According to ML-r²SCAN, the (112) surface plane of orthorhombic HfYZn4 [Pmmm, #47] has an adsorption energy of H by r2SCAN of -0.8 eV.
According to ML-RPBE, the (311) surface plane of cubic FePdZr2 [Fm-3m, #225] has an adsorption energy of O by RPBE of -2.6 eV.
At the ML-RPBE level, the (210) surface plane of orthorhombic CuGeZr [Pnma, #62] shows an adsorption energy of OH by RPBE of -1.1 eV.
At the ML-RPBE level, the (113) surface plane of tetragonal Ru4Si3Zn [P-4m2, #115] shows an adsorption energy of Cl by RPBE of -0.9 eV.
At the ML-RPBE level, the (001) surface plane of orthorhombic As2BHf4 [Cmcm, #63] shows an adsorption energy of N by RPBE of -2.7 eV.
According to ML-r²SCAN, the (110) surface plane of orthorhombic CaMg4Rh [Cmmm, #65] has an adsorption energy of H by r2SCAN of -0.5 eV.
At the ML-RPBE level, the (101) surface plane of triclinic Bi16KMo2Si8Ta2 [P1, #1] shows an adsorption energy of OH by RPBE of -0.7 eV.
According to an ML model of the study of adsorption in HSE06 (starting from r2SCAN's structures), the (30-31) surface plane of hexagonal Cu2LaZn3 [P6/mmm, #191] has an adsorption energy of CH3 by HSE06 of 0.4 eV.